The following values are all machine-learning estimates of the named functional's results, rather than calculations or measurements. Some random noise has been added.

As for the defect in diamond cubic Si (Fd-3m) made by adding Na at an interstitial site to a vacant site bordered by one S in substitutional positions, the interstitial trapping energy (energy before capture minus energy after, neutral charge states throughout) with ML-estimated DFT-HSE06 comes out at 2.66 eV.
Within the ML-estimated DFT-HSE06 approximation, the Eb (neutral defects, positive means attraction) for Cl on Ge's site next to Ga on Ge's site in diamond-cubic Ge (Fd-3m) takes the value 1.3 eV.
The short answer is that the ML-estimated DFT-HSE06 binding energy (positive if they attract) (between neutral defects) for F on Ge's site next to interstitial Na in diamond-cubic Ge (Fd-3m) is about 1.6 eV.
The ML-estimated DFT-HSE06 functional places the stepwise interstitial binding energy for the complex formed when the N interstitial joins a cluster of three Se substituted next to a vacancy in α-Ge (remark: all defects neutral) at 1.42 eV.
The ML-estimated DFT-HSE06 value of the E_bind (positive if bound) for neutral pair from neutral constituents for the Sn–O complex (Sn_{Ge}–O_{i}) in diamond-cubic Ge is about 0.0 eV.
Our ML-estimated DFT-HSE06 estimate of the binding energy (positive if they attract) (between neutral defects) for a pair made of a substitutional Sn impurity at the Ge site and an interstitial Mn atom in zinc-blende SiGe (F-43m, alloy with ordered site occupancy) is 0.10 eV.
For Al on Si's site next to interstitial Li in zinc-blende SiGe (F-43m, an ordered alloy), the association energy (neutral pair from neutral constituents, energy released on pairing) expected from ML-estimated DFT-HSE06 is 1.83 eV.
